At the ML-r²SCAN level, Au in Cu at 850 K shows a ΔG_seg at grain boundaries of -0.32 eV.

According to ML-r²SCAN, FeSr2Zn5 (I4/mmm) has a Drude plasma energy ħΩ_p of 3.08 eV.

At the ML-r²SCAN level, Sr2CaPd8Pt (R-3m) shows a Drude plasma energy ħΩ_p of 2.77 eV.

At the ML-r2SCAN+rVV10 level, Fd-3m LaRh2 (111) with a Pm-3m TiRu (100) overlayer (remark: this method failed a lab check) shows a separation work of 3.90 J m⁻².

According to ML-HSE06+SOC, Hg0.25Cd0.75Te/MgTe on CdTe(001) (remark: this method failed a lab check) has a conduction-band edge of MgTe above that of Hg0.25Cd0.75Te of 1.35 eV.

According to ML-r²SCAN, Cu2ZnSiSe3S (Cm) has an average electron effective mass of 0.171 m0.

According to ML-r²SCAN, LiBiS2 (P3m1) has a heat of formation of -0.84 eV atom⁻¹.

At the ML-r²SCAN level, Y2Zr2Cu2O (I4/mmm) (remark: without LO-TO splitting) shows a highest-frequency Γ mode without LO–TO splitting of 391 cm^-1.

At the ML-r²SCAN level, amorphous GaSbSe (atomic ratio Ga:Sb:Se = 41:13:46) (remark: a learned potential made the glass) shows a static relative permittivity of 15.7.

At the ML-r²SCAN level, Y3Zr4Ga8Cu2Pt (I422) shows an estimated band-gap energy of 0.00 eV.

According to ML-r2SCAN+U, CoPaTi2O8 (Pm-3n) has a B0 of 219 GPa.

According to an ML model of the study of a defect (r2SCAN, against HSE06's band edges), Sn on Ga's site in Ga3AlP4 (I-42m) (remark: further charges may be stable) has an E_form (mid-gap Fermi level, growth conditions favoring the defect) of 0.28 eV.